Machine-learning estimates, not calculations

formula & theory & remark & result \\
\hline
trigonal PtSe$_{2}$ (0001) deposited on antifluorite Ir$_{2}$P (111) & ML-predicted r2SCAN+rVV10 & - & work of separation (WoS) 1.85 J m⁻² \\
cubic Ca (110) deposited on monoclinic NdS$_{2}$ (100) & ML-predicted r2SCAN+rVV10 & this method failed a lab check: work of separation & work of separation (WoS) 1.38 J m⁻² \\
3C-Ag (111) deposited on tetragonal TiAlN$_{2}$ (001) [rock salt (100)] & ML-predicted r2SCAN+rVV10 & - & work of separation (WoS) 1.77 J m⁻² \\
orthorhombic BaI$_{2}$ (100) deposited on monoclinic Mg$_{3}$P$_{2}$O$_{8}$ (011) & ML-predicted r2SCAN+rVV10 & - & work of separation (WoS) 0.6 J m⁻² \\
TiAl (101)/X1 oxyorthosilicate-type La$_{2}$SiO$_{5}$ (100) interface & ML-predicted r2SCAN+rVV10 & this method failed a lab check: a work of adhesion's change between two substrates & interfacial cleavage energy 1.39 J m⁻² \\
tetragonal FePt (101) deposited on tetragonal Mo$_{5}$Si$_{3}$ (110) & ML-predicted r2SCAN+rVV10 & - & work of separation (WoS) 4.4 J m⁻² \\
P-421m BaSe3(100) on R-3c TeO3(0001) & ML-predicted r2SCAN+rVV10 & - & work of separation (WoS) 1.83 J m⁻² \\
hexagonal Hf$_{5}$Si$_{3}$ (10-11) deposited on cubic NiAl (110) & ML-predicted r2SCAN+rVV10 & - & work of separation (WoS) 3 J m⁻² \\
tetragonal Hf$_{5}$Te$_{4}$ (100) deposited on full-Heusler Co$_{2}$MnSn (111) & ML-predicted r2SCAN+rVV10 & - & work of separation (WoS) 2.44 J m⁻² \\
P63/mmc Re(10-11) on Pnma NiGe(001) & ML-predicted r2SCAN+rVV10 & - & work of separation (WoS) 3.8 J m⁻² \\
cubic ZnAl$_{2}$O$_{4}$ (110) deposited on B1 MgO (100) & ML-predicted r2SCAN+rVV10 & - & work of separation (WoS) 1.09 J m⁻² \\
CuPd (110)/TaN (110) (rock salt type) interface & ML-predicted r2SCAN+rVV10 & this method has passed no lab check, and failed one on pairs that react & interfacial cleavage energy 3.8 J m⁻² \\